Estimates, from a fitted model

For each compound: ML-estimated high-frequency dielectric constant; ML-estimated dielectric constant; ML-estimated nanoindentation hardness [GPa]
TbYbO3, 3.89 20.6 9
Br4Pb (P21/c), 4.87 9.3 0.41
HgSc2S4, 6.8 17.4 2.7
Ni0.4666Co0.0144Fe2.514O4, 5.7 17.3 8
CdNb2F12, 2.32 6.4 2.3
Cr6Cd2FeTe8Se4, 11.7 15.1 2.4
HfBaF6, 2.31 8.8 2.3
O4Se (P-421c), 2.89 4.71 1.6
CuIrF6, 3.79 5.5 3.4
Sm2NiO4 (I4/mmm), 4.77 25.5 7.3
InGaFeS4, 6.2 10.4 3.5
Rb4CdAs2, 5.1 8.7 1.0
Cd2Re2O6.3S0.7, 5.8 17.2 6.7
Ba2Mg2Co12O22, 5.5 11.4 9
NaP2O5, 2.36 5.5 3.7
SmSrScO4, 4.07 20.4 7.8
CaTm2O4, 3.78 19.9 7.3
FeCo7B4O18, 5.4 11.7 12
CaYFeO4, 4.49 20.5 6.9
TbFeS3, 9.8 20.7 3.4
Al4Si2C5, 7.0 14.0 12
Al0.576Ga0.064In0.13B0.23N, 4.43 10.6 15
Ti3(FeO3)4, 5.8 27.8 9
Cu2ZnSnS1.6Se2.4, 8.2 12.3 2.7
Mg2EuN2, 6.8 17.1 9
TeS3, 7.6 11.7 0.9
Pd(CO3)2, 4.01 5.8 5.6
GaB2N3, 4.53 9.0 27
AgAs2 (P21/c), 16.4 17.6 2.2